Neural-network predictions:

With ML-DFT-r2SCAN, we obtain for Ba15PtHf8O32 (space group P1) a rigidity modulus of 62 GPa.

With ML-DFT-r2SCAN, we obtain for Ag3OSe4 (space group R-3m) a rigidity modulus of 13.7 GPa.

Calculations on F3O5 (space group C2/m) with ML-r2SCAN+rVV10 yield a rigidity modulus of 5.6 GPa.

With ML-DFT-r2SCAN, we obtain for GeSb4Te5PtO5 (space group Imma) a rigidity modulus of 18.6 GPa.

Calculations on BaSc19 (space group P4/mmm) with ML-DFT-r2SCAN yield a rigidity modulus of 27.4 GPa.

Calculations on Si2TeS3 (space group P2221) with ML-DFT-r2SCAN yield a rigidity modulus of 18.5 GPa.

With ML-r2SCAN+rVV10, we obtain for SrMgTe2 (space group R-3m) a rigidity modulus of 24.2 GPa.

With ML-DFT-PBEsol, we obtain for Li8ZnGa4Cu2Au (space group P-4m2) a rigidity modulus of 38.5 GPa.

With ML-DFT-PBEsol, we obtain for Na23Ba6Ag (space group Fm-3m) a rigidity modulus of 4.03 GPa.

Calculations on NaNiF5 (space group P212121) with ML-DFT-r2SCAN yield a rigidity modulus of 16.1 GPa.

With ML-r2SCAN+rVV10, we obtain for Y8Te (space group P-3m1) a rigidity modulus of 26.5 GPa.

Calculations on Rb2SiAs2 (space group Ibam) with ML-r2SCAN+rVV10 yield a rigidity modulus of 10.1 GPa.